1. CH$_3$KN$_2$O (Pbca): ML-r2SCAN+rVV10 effective mass of electrons 0.70 mₑ
2. Li2RbAsO4 (#121): ML-DFT (r2SCAN) effective mass of electrons 0.50 mₑ
3. TaMo$_2$O$_6$ (P4$_2$nm): ML-r2SCAN+U effective mass of electrons 3.8 mₑ
4. Cs$_2$NaCr(CN)$_6$ (P2$_1$/c): ML-DFT (r2SCAN) effective mass of electrons 8.2 mₑ
5. Mg(H2PO4)2·2H2O (P21/c): ML-r2SCAN+rVV10 effective mass of electrons 0.51 mₑ
6. Eu2H3Cl (P-3m1): ML-DFT (r2SCAN) effective mass of electrons 0.64 mₑ
7. CaLaCuMnO$_6$ (Pc): ML-r2SCAN+rVV10 effective mass of electrons 1.67 mₑ
8. BaZn$_6$Cd$_3$Cu$_2$S$_{11}$ (Pc): ML-DFT (r2SCAN) effective mass of electrons 0.214 mₑ